Estimates, from a fitted model

For each compound: ML-estimated band gap [electron volts]; ML-estimated elastic modulus E [gigapascals]; ML-estimated linear thermal expansion coefficient [10⁻⁶/K]; ML-estimated volume per atom [Å³]
orthorhombic CuSm₀.₁Gd₀.₉HgSe₃ (Cmcm) | 1.44, 56, 12.8, 23.7
RbHo$_{2}$K$_{3}$Te$_{5}$ | 1.90, 31, 22.6, 38.1
Co$_{0.91}$Fe$_{0.09}$O | 2.81, 170, 11.9, 9.78
Mg$_{0.95}$Zn$_{0.05}$I$_{2}$ | 4.89, 25, 29.7, 34.4
KNdGeS$_{4}$ | 3.16, 37, 17.7, 25.9
FeGe4As4 | 0.58, 120, 12.2, 19.56
K$_{0.56}$Na$_{0.24}$Fe$_{1.6}$Se$_{2}$ (I4/m) | 0.67, 32, 22.7, 23.4
C$_{0.5}$In$_{0.5}$ | 1.20, 150, 9.2, 16.17
Rb$_{3}$Cd$_{2}$F$_{7}$ | 6.54, 51, 16.8, 18.02
Tl$_{0.16}$TePb$_{0.84}$ | 0.25, 55, 20.8, 33.5
BaY$_{2}$Ti$_{2.97}$Pt$_{0.03}$O$_{10}$ | 3.18, 200, 10.1, 12.41
Ca$_{2}$Cu$_{2}$Ir$_{5}$O$_{14}$ | 0.39, 170, 7.7, 11.05
AsP$_{0.8}$N$_{0.2}$Co | 0.34, 270, 8.8, 13.69
Ca$_{3}$Ta$_{3}$N$_{7}$ | 1.47, 260, 9.6, 13.22
CsLi$_{5}$Te$_{3}$ | 3.02, 34, 29.9, 27.7
Cu$_{0.95}$Zn$_{0.05}$I$_{2}$O$_{6}$ | 2.47, 48, 19.8, 14.61